Output of a DFT surrogate for possibly hypothetical materials (not first-principles results).

Be7Zn2S8 (P-4m2) | ML-r2SCAN | predicted direct band gap: 2.2 eV
Hg2GaTlNa2Cl12 (Cm) | ML-r2SCAN | predicted direct band gap: 2.1 eV